Machine-learning estimates for real and hypothetical materials:

| formula | space group | system | method | remark | result |
|---|---|---|---|---|---|
| Bi9Sb3Pb4O28 | C2221 | (130) surface | ML-DFT-r2SCAN | - | IP 5.39 eV |
| HfTe2–single-layer WS2 interface | - | - | ML-r²SCAN+rVV10 with HSE06 band edges | this method failed a lab check | φBn 1.06 eV |
| Ca3Nb2O8 | C2/m | at 300 K | ML-DFT-r2SCAN | - | κ_lat without phonon-isotope scattering 4.5 W/m-K |
| La0.5Bi0.5Al0.75Sc0.25O3–Pb0.5Ba0.5SnO3 heterointerface, strained to K0.5Ag0.5Ta0.75Sb0.25O3 (001) | - | - | an ML model of a dielectric-dependent hybrid with spin–orbit coupling | this method failed a lab check | Ev(La0.5Bi0.5Al0.75Sc0.25O3) - Ev(Ba0.5Pb0.5SnO3) 0.30 eV |
| BaCa2(CO3)2Br2(010) slab | Cmcm | from the bulk band edges | ML-DFT-HSE06 | - | IP 7.48 eV |
| EuSi2 on a Si (111) substrate, with C segregation | - | - | ML-r²SCAN with HSE06 band edges | this method failed a lab check | φBn 0.51 eV |
| La2CuSbSe5 | Ima2 | - | ML-DFT-r2SCAN | - | total (electronic + ionic) dielectric constant 36.3 |
| AgZnBeAlTe4 | P222 | - | ML-DFT-r2SCAN | - | ε∞ (r2SCAN) 7.63 |
| Li2GeS3 | Imm2 | temp. 300 K | ML-DFT-r2SCAN | - | κ_lat without phonon-isotope scattering 11.2 W/m-K |
| BiGaO3 (001) on SrO2 (001) | - | - | ML-r²SCAN+rVV10 with HSE06 band edges | - | Ev(BiGaO3) - Ev(SrO2) -0.44 eV |
| bilayer LiSbO2 | - | - | ML-r²SCAN+rVV10 | this method failed a lab check | ideal work of separation 0.275 J m-2 |
| Mo3Ga on a GaN (0001) substrate | - | - | ML-DFT-r2SCAN | - | specific interfacial energy 2.00 J m-2 |
| Cs2Mg6Te2Se5 | P3m1 | - | ML-DFT-HSE06 | - | predicted energy band gap 2.12 eV |
| amorphous SiO2/HfO2 stack with a layer of yttrium oxide at a cation areal density of 3.6×10¹⁴ cm⁻² | - | - | ML-DFT-r2SCAN | a learned potential made the glass; this method failed a lab check; the HfO2 is largely crystalline | Vth change -0.389 V |
| In0.5Al0.375Ga0.125As–MgS0.125Se0.3125Te0.5625 heterointerface, strained to In0.625Al0.375As (001) | - | - | ML-HSE06 with spin–orbit coupling | this method failed a lab check | Ec(MgS0.125Se0.3125Te0.5625) - Ec(In0.5Al0.375Ga0.125As) 0.91 eV |
| a-Ga12Sb19Se25Te44 | - | - | an ML model of a learned potential | - | density 5.51 g/cm³ |
| a-S46Sb22Se32 | - | - | ML-r²SCAN with HSE06's shift | a learned potential made the glass; this method failed a lab check | predicted Tauc gap 1.48 eV |
| C14H18N4 | P31 | - | ML-DFT-HSE06 | - | predicted energy band gap 4.42 eV |
| CaHgSe2 | I-42d | vacancy on the Se sublattice (VSe) | ML-r²SCAN+rVV10 with HSE06 band edges | further charges may be stable | acceptor ionization energy (-/0) 1.84 eV |
| Y4N3Te | P63/mmc | - | ML-DFT-HSE06 | - | predicted energy band gap 0.00 eV |
| Mg6NiO8 | Fm-3m | Al on Ni's site | an ML model of the study of a defect (r²SCAN, against HSE06's band edges, with one trapped carrier's self-interaction removed) | further charges may be stable | mid-gap defect formation energy in the most favourable chemical-potential limit 1.47 eV |
| RbCuBr2 | R-3m | - | ML-r²SCAN+rVV10 | - | average electron effective mass 0.52 mₑ |
| RaHgF4 | C2/c | - | ML-DFT-r2SCAN | - | predicted energy band gap 3.04 eV |
| NiCuGa4 | P4/mmm | - | ML-DFT-r2SCAN | - | predicted energy band gap 0.00 eV |